Neural-network predictions (not simulated directly)

We ran ML-r2SCAN+rVV10 with HSE06 band edges on X2 oxyorthosilicate-type Y$_{2}$SiO$_{5}$(−111) with a CuZn(110) overlayer and found that its E$_{c}$ − E$_{F}$ at the interface is 2.94 eV. We ran ML-r2SCAN+U on Fe$_{7}$F$_{16}$ in C2/m, #12 and found that its bulk modulus K is 86 GPa.